# Estimates from a network trained on simulations for materials that may not exist (not simulated directly)

We ran ML-r²SCAN on a learned potential's paths on cobalt vacancy hopping in AsCo₂ (Fd3̄m, #227) (path: the easiest) and found that its diffusion energy barrier is 1.38 eV.